Formula & Symmetry & System & Method & Remark & Result \\
\hline
Mg2HgCdS4 & Pbam & - & ML-r²SCAN & - & electronic permittivity by r2SCAN 4.97 \\
AgCa3Si3 & Cmcm & - & ML-r²SCAN & - & plasma frequency 2.40 eV \\
a-As36Te36S28 & - & - & ML-r²SCAN with HSE06's shift & a learned potential made the glass; this method failed a lab check & predicted Tauc gap 0.95 eV \\
Ba4ZrTe6 & R-3c & - & ML-r²SCAN and r²SCAN+rVV10 & - & electronic permittivity 7.59 \\
ordered SiSn1.2Ge0.8Se4 & I-4 & - & ML-r²SCAN & - & electronic permittivity by r2SCAN 9.1 \\
LaMnRuGe2 & I-4m2 & - & ML-r²SCAN & - & plasma frequency 2.87 eV \\
junction between KSb0.25Ta0.75O3 and Ca0.5Ba0.5HfO3 on K0.5Ag0.5TaO3(001) & - & - & an ML model of a dielectric-dependent hybrid + SOC & this method failed a lab check & electron barrier from the first layer into the second 1.97 eV \\
Eu7In7RhF9 & R-3m & - & ML-HSE06 & - & predicted band gap 0.00 eV \\
interface between Tl(0001) and LiCl(110) & - & - & ML-r²SCAN+rVV10 with HSE06 band edges & - & electron barrier 3.47 eV \\
Ca(001) on Si3N4(10−10) (β-silicon nitride structure) & - & - & ML-r²SCAN+rVV10 & this method failed a lab check & work of separation 2.55 J/m² \\
Ir3Co6Al12Sc4Pm8 & P-62m & - & ML-r²SCAN & - & resistivity at 300 K 125 μΩ cm \\
CoKCsBr4 & P21/m & - & ML-r²SCAN+U & without LO-TO splitting & top optical phonon 245 cm⁻¹ \\
Bi4O4TeF2 & I4/mmm & - & ML-r²SCAN & - & shear modulus 34.6 GPa \\
YB12 on AlGaSb2(001) & - & - & ML-r²SCAN & - & interface energy 1.34 J/m² \\
ZrCa2S4 & Pbam & - & ML-r²SCAN+rVV10 & - & bulk modulus 65 GPa \\
johachidolite (AlCaB3O7) & - & - & ML-r²SCAN & - & static permittivity 10.7 \\
IrCoP4(0 1 2) surface & P21 & - & ML-r²SCAN & - & surface energy 1.65 J/m² \\
Rb2GeTe4 & P21/c & - & ML-HSEsol & - & predicted band gap 1.73 eV \\
Co5Cr4TiGe & P2/c & - & ML-r²SCAN & without LO-TO splitting & top optical phonon 326 cm⁻¹ \\
ordered Sc2Se1.5S1.5(0 1 0) surface & C2/m & from the bulk band edges & ML-HSE06 & - & ionization potential 5.80 eV \\
Bi7VY3O17 & P21 & - & ML-r²SCAN+U & - & mean electron mass 3.5 electron masses \\
RbLaSe2(0001)/KZnF3(110) junction & - & - & ML-r²SCAN+rVV10 & this method failed a lab check & work of separation 0.21 J/m² \\
La2Fe2Ga & Immm & - & ML-r²SCAN & - & plasma frequency 2.31 eV \\
Zr3NiN & Cmcm & (130) surface & ML-RPBE & - & adsorption energy of H by RPBE -1.05 eV \\
TiN(100)/MgGeP2(110) junction & - & - & ML-r²SCAN+rVV10 & this method failed a lab check & work of separation 0.95 J/m² \\
film of Pd(100) on Bi2Se3(0001) & - & - & ML-r²SCAN+rVV10 with HSE06 band edges & this method failed a lab check & electron barrier -0.54 eV \\
Sc2La2BaO7 & P42/mnm & substitutional potassium on the barium site, Δμ at the growth limit of lowest defect ΔHf & ML-r²SCAN with HSE06 band edges & further charges may be stable & formation energy with Fermi level in mid gap -0.78 eV \\
NiTi2Hf2Se5 & P4mm & - & ML-HSE06 & - & predicted band gap 0.00 eV \\
Zr2SrO5 & C2/m & - & ML-r²SCAN, quasi-harmonic to first order & - & mean linear thermal expansion at 300 K by r2SCAN 8.0 10⁻⁶/K \\
Na2AlGa3Te2S5 & Pbam & (110) surface & ML-r²SCAN & - & ionization potential 5.32 eV \\
Zn4Ni & Cmmm & - & ML-r²SCAN & - & shear modulus 45.4 GPa \\
SrSiAs2Pt5Se11 & P3 & - & ML-HSE06 & - & electronic permittivity 11.0 \\